Nb4N5 on InAlP2(001) by ML-DFT (r2SCAN) -> interface energy 1.38 J/m²
GdSi$_{2}$/InP (001) stack by ML-DFT (r2SCAN) -> interface energy -0.49 J/m²
Sr$_{5}$Si$_{3}$/SiGe (001) stack by ML-DFT (r2SCAN) -> interface energy 0.00 J/m²
Zr$_{2}$Ni/BP (110) stack by ML-DFT (r2SCAN) -> interface energy 0.01 J/m²
Ru$_{2}$B$_{3}$/InAlP$_{2}$ (110) stack by ML-DFT (r2SCAN) -> interface energy 1.14 J/m²
Au$_{2}$Pb/BeTe (001) stack by ML-DFT (r2SCAN) -> interface energy 0.33 J/m²
PdGe on AlGaAs2(110) by ML-DFT (r2SCAN) -> interface energy 0.83 J/m²
AuZn/ZnS (110) stack by ML-DFT (r2SCAN) -> interface energy 0.84 J/m²
V$_{3}$Pt/InGaP$_{2}$ (110) stack by ML-DFT (r2SCAN) -> interface energy 0.69 J/m²
PdSn$_{4}$/InGaAs$_{2}$ (110) stack by ML-DFT (r2SCAN) -> interface energy 0.54 J/m²
TiAl$_{3}$/GaAs (001) stack by ML-DFT (r2SCAN) -> interface energy 0.91 J/m²
AuGa2 on Si(111), with segregated Ca by ML-DFT (r2SCAN) -> interface energy 0.27 J/m²